Surrogate-model predictions

Q: What does ML-predicted r2SCAN+rVV10 give for tetragonal Cr5B3 (112)/monoclinic AlNbO4 (001) (remark: this method failed a lab check: work of separation)?
A: The work of separation W_sep is 1.72 J/m2.

Q: What does ML-predicted r2SCAN+rVV10 give for P21/c MoO2(010) on P-6m2 GaSe(0001) (remark: this method failed a lab check: work of separation)?
A: The work of separation W_sep is 0.24 J/m2.

Task: estimate the ML-predicted r2SCAN+rVV10 result for fcc Pd (100)/cubic ZrRh3 (111).
Answer: work of separation W_sep 4.16 J/m2

Task: estimate the ML-predicted r2SCAN+rVV10 result for Pnma MgB4(100) on P42/mnm GeO2(100).
Answer: work of separation W_sep 1.42 J/m2

Task: estimate the ML-predicted r2SCAN+rVV10 result for oP10-CrB4 (101)/C15 LuIr2 (110).
Answer: work of separation W_sep 3.87 J/m2

Task: estimate the ML-predicted r2SCAN+rVV10 result for P-421c Pd4Se(100) on Fm-3m Al(110).
Answer: work of separation W_sep 4.5 J/m2

Task: estimate the ML-predicted r2SCAN+rVV10 result for tetragonal CuMnAs (100)/tetragonal Sn (110).
Answer: work of separation W_sep 1.56 J/m2

Task: estimate the ML-predicted r2SCAN+rVV10 result for cubic Fe3O4 (111)/tetragonal MgSiAs2 (100) (remark: this method failed a lab check: work of separation).
Answer: work of separation W_sep 1.81 J/m2